According to ML-r2SCAN, GdScRu₁₇ (R3m, rhombohedral) has an ε_2^inter(1 eV) of 71.
At the ML-r2SCAN+rVV10 level, K₂MgNp₂S₆ (C2, monoclinic) (at 300 K) shows a phonon thermal diffusivity of 1.39 mm²/s.
According to ML-r2SCAN, Mg₂MnAu₃ (C2/m, monoclinic) has a D(E_F) of 0.313 per eV per atom.
At the ML-r2SCAN+rVV10 level, LiAgGa₂Se₄ (I-4, tetragonal) (at 300 K) shows a median MFP of heat-carrying phonons of 46 nm.